According to ML-r²SCAN+rVV10, a (021)-oriented ordered Hg0.3Mg0.7F2 surface (C2/m) has an ionization energy of 8.4 eV.
According to ML-r²SCAN+U+rVV10, the (0001) surface of FrCrMnCl6 (P312) has an ionization energy of 4.8 eV.
According to ML-r²SCAN+rVV10, a (100)-oriented Na2TlNbSe4 surface (Fmm2) has an ionization energy of 5.8 eV.
According to ML-r²SCAN+rVV10, the (112) surface of CdIn2SiP4 (I-42m) has an ionization energy of 5.6 eV.